Estimates for ideal, clean interfaces

P4₂/mnm V₈N(100)/Pm3̄m LaCd(111) stack by surrogate r²SCAN+rVV10 -> ideal work of separation (W_sep) 2.9 J/m²
Pnnm platinum dioxide (110)/R3̄m calcium cyanamide (011̄2) stack by surrogate r²SCAN+rVV10 -> ideal work of separation (W_sep) 1.22 J/m²
P6̄m2 molybdenum phosphide (101̄0)/P4₂/nmc hafnium oxide (101) stack by surrogate r²SCAN+rVV10 (remark: this method failed a lab check: work of separation) -> ideal work of separation (W_sep) 1.1 J/m²
P4/nmm zirconium silicon sulfide (001)/Cmc2₁ dicesium trisulfide (010) stack by surrogate r²SCAN+rVV10 (remark: this method failed a lab check: work of separation) -> ideal work of separation (W_sep) 0.31 J/m²
C-terminated Ti₃AlC(111) (antiperovskite type) covered by lanthanum(111) by surrogate r²SCAN+rVV10 (remark: this method has passed no lab check, and failed one on pairs that react) -> separation work 3.03 J/m²
Fm3̄m gold(110)/I4/mcm cesium azide (101) stack by surrogate r²SCAN+rVV10 (remark: this method failed a lab check: work of separation) -> ideal work of separation (W_sep) 0.56 J/m²
P2₁/c hafnium oxide (101̄)/I4̄ zinc thiogallate (100) stack by surrogate r²SCAN+rVV10 -> ideal work of separation (W_sep) 0.46 J/m²
I41md NbAs(103) on Pnnm Pd2B(110) by surrogate r²SCAN+rVV10 -> ideal work of separation (W_sep) 1.88 J/m²
Pm-3m Ti3AlN(110) on Fd-3m Lu2Ti2O7(110) by surrogate r²SCAN+rVV10 (remark: this method failed a lab check: work of separation) -> ideal work of separation (W_sep) 2.26 J/m²
P4₁32 Nb₃Al₂C(110)/Fm3̄m silver(110) stack by surrogate r²SCAN+rVV10 -> ideal work of separation (W_sep) 2.66 J/m²
I4₁/amd tin(110)/P2₁/m Ir₄Si₅(001) stack by surrogate r²SCAN+rVV10 -> ideal work of separation (W_sep) 2.13 J/m²
Pnma Ir₂Si(010)/P3̄m1 dititanium oxide (011̄1) stack by surrogate r²SCAN+rVV10 -> ideal work of separation (W_sep) 4.49 J/m²
I4/mmm NbGa3(001) on P42/nmc ZrO2(101) by surrogate r²SCAN+rVV10 (remark: this method failed a lab check: work of separation) -> ideal work of separation (W_sep) 0.97 J/m²
P4₂/mnm ruthenium dioxide (100)/P6₃/mmc titanium monoselenide (101̄0) stack by surrogate r²SCAN+rVV10 -> ideal work of separation (W_sep) 2.96 J/m²
dimolybdenum carbide (111) (ζ-Fe2N type) covered by zirconium(0001) by surrogate r²SCAN+rVV10 (remark: this method has passed no lab check, and failed one on pairs that react) -> separation work 4.33 J/m²
C2/m Pt₃Si(101̄)/Pnma LaAsTe(001) stack by surrogate r²SCAN+rVV10 (remark: this method failed a lab check: work of separation) -> ideal work of separation (W_sep) 1.81 J/m²
I4₁md niobium phosphide (001)/Fm3̄m thorium(100) stack by surrogate r²SCAN+rVV10 -> ideal work of separation (W_sep) 3.31 J/m²
P4₂/ncm gold(I) bromide (001)/Fd3̄m cobalt chromite (100) stack by surrogate r²SCAN+rVV10 -> ideal work of separation (W_sep) 0.36 J/m²
R3̄ Mo₃Te₄(101̄1)/R3̄c gallium oxide (011̄2) stack by surrogate r²SCAN+rVV10 (remark: this method failed a lab check: work of separation) -> ideal work of separation (W_sep) 0.7 J/m²
Fm3̄m PtSn₂(110)/R3̄c lanthanum aluminate (112̄0) stack by surrogate r²SCAN+rVV10 (remark: this method failed a lab check: work of separation) -> ideal work of separation (W_sep) 0.7 J/m²
C2/m alumina(100)/Fm3̄m sodium bromide (100) stack by surrogate r²SCAN+rVV10 -> ideal work of separation (W_sep) 0.27 J/m²
I4₁/amd molybdenum monoboride (001)/Fmmm Cs₂P₃(001) stack by surrogate r²SCAN+rVV10 (remark: this method failed a lab check: work of separation) -> ideal work of separation (W_sep) 0.52 J/m²
Fd3̄m ZrMo₂(100)/P6₃/mcm Zr₅Si₃(101̄0) stack by surrogate r²SCAN+rVV10 -> ideal work of separation (W_sep) 4.07 J/m²
Pmmn Cu₃Al(021)/C2/c Cu₆Sn₅(110) stack by surrogate r²SCAN+rVV10 -> ideal work of separation (W_sep) 2.51 J/m²